Properties predicted by machine learning for possibly hypothetical materials

Ca4 La3 in I4/mmm, tetragonal by ML-DFT-r2SCAN -> maximum plasma frequency 2.39 eV
Ba1 O12 Ru3 in R3c, rhombohedral by ML-DFT-r2SCAN -> maximum plasma frequency 0.53 eV
Ag9 La3 Sn12 Sr4 Y2 in P4̄m2, tetragonal by ML-DFT-r2SCAN -> maximum plasma frequency 3.70 eV
Al5 Ti4 in Cmmm, orthorhombic by ML-DFT-r2SCAN -> maximum plasma frequency 3.46 eV
O4 Tc3 in I4/mmm, tetragonal by ML-DFT-r2SCAN -> maximum plasma frequency 4.60 eV
Pd6 Sc1 Sn1 in P4/mmm, tetragonal by ML-DFT-r2SCAN -> maximum plasma frequency 3.91 eV
Hf2Co3Cu in P63/mmc by ML-DFT-r2SCAN -> maximum plasma frequency 3.22 eV
B4 Si1 Ta3 in Pmmm, orthorhombic by ML-DFT-r2SCAN -> maximum plasma frequency 5.93 eV